Surrogate-model predictions

Compound; Symmetry; Case; Theory; Remark; Result
monoclinic HfO2; -; Fe interstitial beside a Ta atom occupying a Hf site; estimated HSE06; shallow levels aren't counted; 0/-1 charge-state transition energy above the VBM 5.04 eV
rutile GeO2; -; lithium in place of one germanium atom beside arsenic on the germanium site; ML-HSE06; shallow levels aren't counted; transition level above valence band (-1/-2) 1.47 eV
wurtzite AlN; P63mc; complex of an empty N lattice site and one Re atom in place of a host Al atom at nearest-neighbour separation; estimated HSE06; shallow levels aren't counted; transition level for +2/+1 relative to the VBM 2.13 eV
4H-SiC; P63mc; one Mn atom in an interstitial position directly beside a single Cl atom replacing C; ML-HSE06; shallow levels aren't counted; thermodynamic charge transition level (0/-1) from the valence band 2.92 eV
θ-Al2O3; -; Cu interstitial beside Fe in place of one Al atom; ML-estimated HSE06; shallow levels aren't counted; transition level above valence band (+2/+1) 2.05 eV
silicon; -; nickel atom at an interstitial site paired with interstitial silicon; ML-estimated HSE06; shallow levels aren't counted; 0/-1 thermodynamic level (from VBM) 1.04 eV